| formula | symmetry | case | functional | ionisation energy [eV] |
|---|---|---|---|---|
| CaLaAgSeS₂ | No. 62 | (103)-oriented surface | ML-r2SCAN+rVV10 | 5.00 |
| Rb₂Hf₃O₆(O₂) | No. 11 | (101)-oriented surface | ML-DFT-r2SCAN | 4.10 |